# Output of a DFT surrogate (not first-principles results)

SrVO$_3$F in P4/nmm, tetragonal, neutral O-site vacancy, at the O-rich extreme / ML-r2SCAN meta-GGA / defect formation energy: 2.73 eV
SrZnF$_4$ in P2$_1$/c, monoclinic, T = 300 K / ML-r2SCAN meta-GGA / lattice thermal conductivity κ$_{pure}$ of isotopically pure material: 1.51 W/(m K)
amorphous Ti67Hf22Zr11 oxide / ML-r2SCAN meta-GGA (remark: a learned potential made the glass) / static relative permittivity: 26.9
PrSb3S6 in P21/m / ML-r2SCAN meta-GGA / m$_e$*: 0.57 m_e
Zn$_{0.5625}$Cd$_{0.4375}$Se/AlAs$_{0.5}$Sb$_{0.5}$ (substrate: In$_{0.375}$Al$_{0.625}$As(001)) / ML-HSE06 with spin–orbit coupling (remark: this method failed a lab check) / VBO (Zn$_{0.5625}$Cd$_{0.4375}$Se relative to AlAs$_{0.5}$Sb$_{0.5}$): -1.02 eV
Ru(0001)–LaInO$_3$(100) interface / ML-r2SCAN+rVV10 (remark: this method failed a lab check) / reversible work per unit area to separate the interface into two free surfaces: 2.05 J m-2
cubic NbN(100) grown on SiC(110) (F$\bar{4}$3m) / ML-r2SCAN+rVV10 (remark: this method failed a lab check) / work per unit area to separate the interface into two free surfaces: 2.67 J m-2
SnGeSe$_2$ in Pm, monoclinic, Sn vacancy migration, ion charge: 2, path: the easiest / ML-HSE06 on a learned potential's paths / migration energy ΔE$_m$: 1.10 eV